Calculated results with some random noise added

- cubic diamond (C), substitutional boron on the carbon sublattice paired with magnesium substituting for carbon: approximate HSE06 binding energy for B_C(-1) + Mg_C(+1) + h⁺ → B_C–Mg_C(+1) 3.52 eV
- alpha-GaN, Ca_Ga-Cd_Ga complex: approximate HSE06 binding energy (positive if they attract) (Fermi level at mid-gap) -0.48 eV